Estimates, from a fitted model

# ML-estimated highest zone-centre phonon frequency [meV]; ML-estimated formation enthalpy [eV/at.]; ML-estimated thermal conductivity [W/(m K)]; ML-estimated Debye temperature [kelvins]; ML-estimated atomic volume Ω [Å³]
ZrV7O12: 86.4 -2.71 4.21 600 10.19
Sc2(GeN2)3 (space group R-3c): 109 -0.89 12.1 610 12.05
Li<sub>5</sub>Lu<sub>3</sub>H<sub>6</sub>O<sub>10</sub>: 366 -2.33 3.83 400 9.50
HoSc<sub>2</sub>S<sub>4</sub>Br: 44.7 -2.19 1.94 290 23.1
Rb2Nb2NiSb4S13: 52.4 -0.73 0.78 210 24.5
MgSnP<sub>2</sub>: 45.9 -0.42 7.8 350 24.7
Cs<sub>2</sub>LiMn(SN)<sub>6</sub>: 177 -0.21 1.33 190 22.0
SbSeF7: 89.0 -1.99 1.29 180 16.31
AlS: 59.2 -1.22 11.6 320 20.9
EuH<sub>8</sub>Tl<sub>2</sub>Ge: 216 -0.09 2.13 190 14.27
Rb<sub>3</sub>Lu(AsO<sub>4</sub>)<sub>2</sub>: 112 -2.32 1.80 300 16.98
Na<sub>9</sub>Li<sub>6</sub>Sm<sub>3</sub>FeBr<sub>26</sub>: 30.9 -1.80 0.62 180 27.8
HfAs<sub>2</sub>O<sub>7</sub>: 127 -2.18 5.8 400 14.56
BaLa2Se4: 24.5 -2.31 1.07 220 28.6
Na2Cu(TeO4)2: 102 -1.40 3.00 360 12.90
CeMgSi: 41.7 -0.60 3.37 310 23.7
Gd<sub>2</sub>Sc<sub>2</sub>GeO<sub>8</sub>: 94.8 -3.49 2.43 480 12.62
Tm<sub>4</sub>Sb<sub>3</sub>: 23.4 -1.10 3.77 220 26.5
Cs3ZnH5: 151 -0.32 1.28 170 24.0
Cd<sub>0.16</sub>Hg<sub>0.84</sub>O: 78.3 -0.60 2.04 150 15.92
KSeCAs (space group Pnma): 172 -0.19 1.50 160 26.8
SmNb<sub>6</sub>InO<sub>18</sub>: 114 -2.88 1.49 450 12.45
Bi<sub>4</sub>Sb<sub>2</sub>S<sub>9</sub> (space group P-3c1, trigonal): 39.0 -0.30 0.73 200 24.9
ZrTiSe: 34.9 -1.07 10.1 360 18.30
K<sub>6</sub>H<sub>5</sub>SeN<sub>3</sub>: 284 -0.54 1.57 240 19.84
Be<sub>6</sub>Se<sub>5</sub>S: 74.7 -0.99 29.0 470 16.54
Ho<sub>6</sub>IrO<sub>12</sub>: 88.3 -3.32 2.94 380 13.13
YFeBiPbO<sub>6</sub>: 78.4 -1.99 1.81 330 13.69
CaIr<sub>0.42</sub>Pt<sub>0.58</sub>O<sub>3</sub>: 83.6 -1.87 4.55 380 11.34
Al<sub>6</sub>Gd: 46.5 -0.28 25.7 400 19.20
KCs<sub>2</sub>Zn<sub>6</sub>WN<sub>6</sub>: 88.4 -0.30 2.24 300 16.42
K<sub>2</sub>PdRu<sub>0.05</sub>C<sub>1.95</sub>: 229 -0.04 2.79 230 23.9